* Y7CoO12 (C2/c): ML-r²SCAN shifted to the HSE06 gap estimated E_onset − E_g 0.067 eV